{"compound": "silica(0001) slab", "space_group": "P6₃/mmc, #194", "system": "from the bulk band edges", "method": "ML-HSE06", "ionization potential [eV]": 11.15}
{"compound": "ordered Ga₀.₅Al₀.₅P(101̄1) slab", "space_group": "P3m1, #156", "system": "from the bulk band edges", "method": "ML-r2SCAN", "ionization potential [eV]": 5.47}
{"compound": "Cd₂GeSiN₄(102̄) slab", "space_group": "P2₁, #4", "system": "from the bulk band edges", "method": "ML-HSE06", "ionization potential [eV]": 5.90}
{"compound": "PdPt₁₇S₃₆(101̄) slab", "space_group": "P2/m, #10", "system": "from the bulk band edges", "method": "ML-r2SCAN+rVV10", "ionization potential [eV]": 5.97}
{"compound": "K₃GdSc₂O₆(310) slab", "space_group": "C2/m, #12", "system": "from the bulk band edges", "method": "ML-HSE06", "ionization potential [eV]": 4.73}
{"compound": "CuZn₂AlSe₄(101) slab", "space_group": "I4̄, #82", "system": "from the bulk band edges", "method": "ML-HSE06", "ionization potential [eV]": 5.99}
{"compound": "Sc(NH₃)Cl₃(100) slab", "space_group": "P1̄, #2", "system": "from the bulk band edges", "method": "ML-HSE06", "ionization potential [eV]": 8.36}
{"compound": "sodium beryllate(111) slab", "space_group": "Fmmm, #69", "system": "from the bulk band edges", "method": "ML-HSE06", "ionization potential [eV]": 4.56}